W(110) on C(110) (diamond structure); ML-r2SCAN+rVV10 (remark: this method failed a lab check); interfacial work of separation: 5.75 J m⁻²
TiV5B8 (P-4m2); ML-r2SCAN meta-GGA; predicted E_gap: 0.00 eV
amorphous 88.9HfO2·11.1Ta2O5; ML-r2SCAN+rVV10 (remark: a learned potential made the glass); formation energy per atom (E_form): -3.58 eV per atom
amorphous SiO2/HfO2 with a mixed-oxide dipole layer (50% La, 50% Ti); ML-r2SCAN meta-GGA (remark: a learned potential made the glass; this method failed a lab check; the HfO2 is largely crystalline); ΔVT: -0.355 V
AgCuZrS3 (Pnma); ML-HSE06 hybrid DFT; predicted E_gap: 1.38 eV
SbCoF6 (R-3); ML-r2SCAN meta-GGA; shear modulus: 17.7 GPa
BaCO3(100) covered by TiNb3O6(10-11); ML-r2SCAN+rVV10 (remark: this method failed a lab check); interfacial work of separation: 1.07 J m⁻²
TiRh3 (Pmmn), (102) surface; ML-RPBE; ΔE_H (RPBE): -0.60 eV
monolayer MoTe2/Hf(0001); ML-r2SCAN+rVV10 with HSE06 band edges (remark: this method failed a lab check); Schottky barrier Φn: 0.61 eV
Tb3Se4 (Cmmm); ML-DFT (PBEsol); room-temperature resistivity: 27.1 micro-ohm cm
BiMgO3 (P2_1/c), T/K = 300; ML-r2SCAN meta-GGA; κ_lat without phonon-isotope scattering: 2.59 W/(m K)
Na2Mn2S3 (C2/c), pair of Na_S and S_Na antisite defects, charge: 0; ML-r2SCAN meta-GGA; total energy change on exchanging the positions of two nearby atoms: 4.39 eV
Hf2Ni2Cu2InAl (P-4m2), (113) surface; ML-r2SCAN meta-GGA; work function φ: 4.16 eV
Hf2ON2 (P1), Nb on Hf's site; ML-HSE06 hybrid DFT (remark: further charges may be stable); (+/0) charge transition level above the VBM: 2.66 eV
CuNbO3 (P-1); ML-r2SCAN+U and HSE06; low-frequency dielectric constant: 17.9
ErMnNi (Pnma); ML-r2SCAN meta-GGA (remark: 4f levels left out); predicted E_gap: 0.00 eV